Crystal  Method  Remark  Formation energy per atom [eV atom⁻¹]
melt-quenched amorphous (In$_{2}$O$_{3}$)$_{0.413}$(Ga$_{2}$O$_{3}$)$_{0.24}$(SiO$_{2}$)$_{0.347}$  ML-r²SCAN+rVV10  a learned potential made the glass  -2.12
melt-quenched amorphous Mo$_{7}$Si$_{60}$C$_{33}$ (at.%, ρ = 2.501 g/cm³)  ML-r²SCAN+rVV10  a learned potential made the glass  0.21
melt-quenched amorphous (TiO$_{2}$)$_{0.38}$(HfO$_{2}$)$_{0.34}$(ZrO$_{2}$)$_{0.28}$  ML-r²SCAN+rVV10  a learned potential made the glass  -3.56
melt-quenched amorphous (La$_{2}$O$_{3}$)$_{0.818}$(WO$_{3}$)$_{0.182}$  ML-r²SCAN+rVV10  a learned potential made the glass  -3.54
melt-quenched amorphous (ZrO$_{2}$)$_{0.488}$(TiO$_{2}$)$_{0.349}$(Al$_{2}$O$_{3}$)$_{0.163}$  ML-r²SCAN+rVV10  a learned potential made the glass  -3.44
melt-quenched amorphous C$_{39}$Si$_{28}$H$_{20}$N$_{13}$ (ρ = 2.214 g/cm³)  ML-r²SCAN+rVV10  a learned potential made the glass  -0.01
melt-quenched amorphous Ge$_{44}$As$_{21}$Te$_{22}$Se$_{13}$ (at.%)  ML-r²SCAN+rVV10  a learned potential made the glass  0.04
melt-quenched amorphous Mo$_{40}$C$_{45}$H$_{15}$ (at.%, ρ = 2.696 g/cm³)  ML-r²SCAN+rVV10  a learned potential made the glass  0.36